Estimated by a model fitted to DFT

Calculations on Cu2HgSiSe4(010) (Pmn2_1) with a Nb4O5(101) (P4_2/nmc) overlayer with surrogate r2SCAN+rVV10 (remark: this method failed a lab check: work of separation) yield a work of separation of 1.37 J/m².

Calculations on YB4(110) (P4/mbm) with a Ti3SiC2(0001) (P6_3/mmc) overlayer with surrogate r2SCAN+rVV10 yield a work of separation of 4.54 J/m².

With surrogate r2SCAN+rVV10, we obtain for Gd2O3(110) (Ia-3) with a W2B(101) (I4/mcm) overlayer (remark: this method failed a lab check: work of separation) a work of separation of 2.75 J/m².

With surrogate r2SCAN+rVV10, we obtain for WS2(0001) (P6_3/mmc) with a WSi2(001) (I4/mmm) overlayer (remark: this method failed a lab check: work of separation) a work of separation of 0.47 J/m².

Calculations on La2O2S(0001) (P-3m1) with an YCuS2(001) (Pnma) overlayer with surrogate r2SCAN+rVV10 yield a work of separation of 0.62 J/m².

With surrogate r2SCAN+rVV10, we obtain for Ag2BaS2(10-11) (P-3m1) with a Co(0001) (P6_3/mmc) overlayer (remark: this method failed a lab check: work of separation) a work of separation of 1.31 J/m².

With surrogate r2SCAN+rVV10, we obtain for AuSn4(001) (Ccce) with an Al(111) (Fm-3m) overlayer a work of separation of 1.09 J/m².

With surrogate r2SCAN+rVV10, we obtain for RuAl(110) on ThO2(110) (fluorite type) (remark: this method failed a lab check: a work of adhesion's change between two substrates) a work of separation of 1.25 J/m².

Calculations on KTbS2(0001) (R-3m) with a K2O(111) (Fm-3m) overlayer with surrogate r2SCAN+rVV10 yield a work of separation of 0.7 J/m².

Calculations on Rh(111) (Fm-3m) with a Cu3Sn(001) (Pmmn) overlayer with surrogate r2SCAN+rVV10 yield a work of separation of 3.27 J/m².

With surrogate r2SCAN+rVV10, we obtain for Ac(111) (Fm-3m) with a MgPd(110) (Pm-3m) overlayer a work of separation of 2 J/m².

With surrogate r2SCAN+rVV10, we obtain for Fm-3m ScSe(100) on Pnma ZrPtGe(100) a work of separation of 2.15 J/m².

With surrogate r2SCAN+rVV10, we obtain for Im-3m W(110) on P42/mnm CoF2(100) (remark: this method failed a lab check: work of separation) a work of separation of 2.02 J/m².

With surrogate r2SCAN+rVV10, we obtain for Im-3m Cr(110) on Fd-3m Ge(110) (remark: this method failed a lab check: work of separation) a work of separation of 3.1 J/m².

Calculations on NbB2(0001) (P6/mmm) with a Na(110) (Im-3m) overlayer with surrogate r2SCAN+rVV10 yield a work of separation of 1.83 J/m².

With surrogate r2SCAN+rVV10, we obtain for CsCl(100) (Pm-3m) with a Ru(10-10) (P6_3/mmc) overlayer (remark: this method failed a lab check: work of separation) a work of separation of 0.86 J/m².